Estimated by a model fitted to DFT

bixbyite Sc2O3, As_Sc-C_Sc complex / estimated HSE06 (remark: shallow levels aren't counted) / -1/-3 level relative to the VBM: 4.52 eV
monoclinic ZrO2 (space group P21/c), Mn interstitial beside N in place of one O atom / estimated HSE06 (remark: shallow levels aren't counted) / E(+3/+2) − E_VBM: 1.48 eV
zinc-blende ZnS (space group F-43m), extra N atom between lattice sites paired with one Ga atom in place of a host Zn atom at nearest-neighbour distance / ML-HSE06 (remark: shallow levels aren't counted) / energy of the +1/0 transition above the valence band top: 0.74 eV
zinc-blende BAs, complex of a K_B substitution and Li at a B site / ML-predicted HSE06 (remark: shallow levels aren't counted) / +1/0 level relative to the VBM: 0.09 eV
zinc-blende SiGe (space group F-43m), vanadium (V, which isn't a vacancy) on Si's site next to interstitial vanadium (V, which isn't a vacancy), an ordered alloy / ML-predicted hybrid DFT (HSE06) (remark: shallow levels aren't counted) / ε(1+/0) − E_v: 0.47 eV
Hf0.5Zr0.5O2 in hafnia's polar orthorhombic form, with Hf and Zr in alternate (001) planes, complex of substitutional Hf on the O site and Te occupying one O site at nearest-neighbour separation / estimated HSE06 (remark: shallow levels aren't counted) / location of ε(-3/-4) above the valence band edge: 5.41 eV
beta-Si3N4 (space group P63/m), magnesium on the silicon site paired with a Na_Si substitution / ML-predicted HSE06 (remark: shallow levels aren't counted) / transition level above valence band (0/-1): 1.25 eV
monoclinic Ga2O3, Be in place of one Ga atom beside a B_Ga substitution / ML-predicted HSE06 (remark: shallow levels aren't counted) / transition level above valence band (+2/+1): 0.41 eV
θ-Al2O3, P_O-S_O pair / ML-predicted HSE06 (remark: shallow levels aren't counted) / transition level above valence band (+1/0): 3.22 eV
CuAu-I ordered InGaAs2, nearest-neighbor pair of titanium replacing an indium atom and niobium replacing an indium atom, an ordered alloy / estimated HSE06 (remark: shallow levels aren't counted) / +3/+1 level, VBM-referenced: 0.04 eV
wurtzite AlN, As substituting for N in the first coordination shell of one Ti atom in place of a host Al atom / surrogate HSE06 (remark: shallow levels aren't counted) / position of the +3/+2 level above the VBM: 0.22 eV
4H-SiC (space group P63mc), Ti on the Si sublattice paired with Mn substituting for Si at nearest-neighbour distance / ML-HSE06 (remark: shallow levels aren't counted) / +1/0 level, VBM-referenced: 0.89 eV